Machine-learning estimates, not calculations

When a film of Pd(111) (Fm-3m) on CsS(010) (Immm) is calculated with ML-estimated r2SCAN+rVV10 (remark: this method failed a lab check: work of separation), the interface separation energy is 1.33 J m⁻².
We ran ML-estimated r2SCAN+rVV10 on a film of PbBi₂S₄(001) (Pnma) on Cu₂S(101) (P4₃2₁2) and found that its interface separation energy is 0.84 J m⁻².
When a film of PdHg(111) (P4/mmm) on Ru₂B₃(10-10) (P6₃/mmc) is calculated with ML-estimated r2SCAN+rVV10, the interface separation energy is 2.94 J m⁻².
We ran ML-estimated r2SCAN+rVV10 on a film of Ag₂BaS₂(0001) (P-3m1) on Si(110) (Fd-3m) and found that its interface separation energy is 1.16 J m⁻².